# Approximate values from a learned model for known or invented materials

## ZnHfN2 (Pnma, no. 62), at 300 K
ML-r2SCAN results
heat-carrier mean free path (median): 53 nm

## Ni3Pt (Pm-3m, no. 221)
ML-r2SCAN results
imaginary dielectric function ε2(633 nm): 24.8

## Hf0.48H0.28B0.24 glass (ρ = 1.761 g/cm³)
ML-r²SCAN+rVV10 results
remark: a learned potential made the glass; the potential biases the coordination
mean coordination number: 7.6

## Zn2Fe2NiF11 (Pm, no. 6)
ML-r²SCAN+U results
vibrational Helmholtz free energy at 1000 K: -284 meV/atom